Estimates for ideal, clean interfaces

Formula & Functional & Remark & Work of separation [J/m2] \\
\hline
Nb$_3$Ge(110) deposited on Sr$_3$SiO(001) & ML-predicted r2SCAN+rVV10 & this method failed a lab check: work of separation & 1.95 \\
AlInN$_2$(100) [wurtzite (11-20)] deposited on Gd$_3$BiO$_3$(100) & ML-predicted r2SCAN+rVV10 & - & 1.96 \\
cubic ZnS(110) deposited on ThSe$_2$(100) & ML-predicted r2SCAN+rVV10 & - & 0.26 \\
Pd$_2$B(101) deposited on Cu$_3$Al(100) & ML-predicted r2SCAN+rVV10 & - & 2.87 \\
Ru$_2$Si(100) deposited on Ir(110) & ML-predicted r2SCAN+rVV10 & - & 5.91 \\
P63/mmc Cd(10-11) on Fm-3m SnF3(111) & ML-predicted r2SCAN+rVV10 & this method failed a lab check: work of separation & 0.5 \\
ScB$_2$(11$\bar{2}$0) deposited on IrSi(011) & ML-predicted r2SCAN+rVV10 & - & 4.86 \\
ScNiSb(110) deposited on ZnTe(110) & ML-predicted r2SCAN+rVV10 & - & 1.7 \\
Pt(100) deposited on TiO(001) & ML-predicted r2SCAN+rVV10 & - & 4.35 \\
CoGe(001) deposited on Ti$_2$AlN(0001) & ML-predicted r2SCAN+rVV10 & - & 4.56 \\
MoC(10$\bar{1}$1) deposited on CaI$_2$(0001) & ML-predicted r2SCAN+rVV10 & this method failed a lab check: work of separation & 0.44 \\
Nb$_3$B$_2$(110) deposited on Na$_2$PtO$_2$(010) & ML-predicted r2SCAN+rVV10 & this method failed a lab check: work of separation & 2.11 \\
Sr(0001) deposited on CaMoO$_4$(001) & ML-predicted r2SCAN+rVV10 & this method failed a lab check: work of separation & 1.04 \\
Ti$_3$AlC(100) deposited on Rb$_2$P$_3$(111) & ML-predicted r2SCAN+rVV10 & this method failed a lab check: work of separation & 1.56 \\
YSi(111) deposited on Nb$_2$Se(001) & ML-predicted r2SCAN+rVV10 & - & 1.38 \\
ThSiO$_4$(110) deposited on Y$_6$WO$_{12}$(01$\bar{1}$2) & ML-predicted r2SCAN+rVV10 & - & 1.65 \\
TiNb$_3$O$_6$(10$\bar{1}$1) deposited on PrN(100) & ML-predicted r2SCAN+rVV10 & - & 1.11 \\
CaAg(001) deposited on Sb$_2$S$_3$(100) & ML-predicted r2SCAN+rVV10 & this method failed a lab check: work of separation & 1.33 \\
Cmcm CaTi2O4(010) on I-42d CuBSe2(110) & ML-predicted r2SCAN+rVV10 & this method failed a lab check: work of separation & 1.11 \\
Zr$_3$O(11$\bar{2}$3) deposited on SrTl(110) & ML-predicted r2SCAN+rVV10 & - & 1.97 \\
NbB$_2$(10$\bar{1}$1) deposited on Mg$_3$NF$_3$(100) & ML-predicted r2SCAN+rVV10 & this method failed a lab check: work of separation & 1.09 \\
fcc Co(100) deposited on DyH$_2$(111) & ML-predicted r2SCAN+rVV10 & - & 2.42 \\
NiAl(110) on a B-terminated ScB$_2$(0001) (aluminium diboride structure) substrate & ML-predicted r2SCAN+rVV10 & this method has passed no lab check, and failed one on pairs that react & 4.06 \\
Pnma PdGe(101) on Cmcm TiSi2(010) & ML-predicted r2SCAN+rVV10 & - & 2.74 \\
P-3m1 NiTe2(0001) on Fd-3m C(111) & ML-predicted r2SCAN+rVV10 & this method failed a lab check: work of separation & 2.35 \\
Ti$_3$AlN(100) deposited on NdB$_6$(111) & ML-predicted r2SCAN+rVV10 & - & 2.59 \\
ZrB$_2$(10$\bar{1}$1) deposited on NbTe$_4$(100) & ML-predicted r2SCAN+rVV10 & - & 1.19 \\
Nb$_3$B$_2$(100) deposited on GaP(110) & ML-predicted r2SCAN+rVV10 & this method failed a lab check: work of separation & 2.66 \\
TbAs(100) deposited on ZrTe$_3$(001) & ML-predicted r2SCAN+rVV10 & - & 0.57 \\
Fd-3m Ti2C(100) on I-42d CdGeAs2(101) & ML-predicted r2SCAN+rVV10 & this method failed a lab check: work of separation & 2.08 \\
P42/mnm IrO2(110) on Pmn21 Te2SO7(010) & ML-predicted r2SCAN+rVV10 & this method failed a lab check: work of separation & 0.45 \\
SrMg$_2$Sb$_2$(0001) deposited on RbHoSe$_2$(0001) & ML-predicted r2SCAN+rVV10 & - & 0.23 \\